Estimates for ideal, clean interfaces

I4/mcm TiSb2(110) on Fm-3m PaAs(100) was studied in estimated r²SCAN+rVV10, where its work of separation equals 1.4 J/m².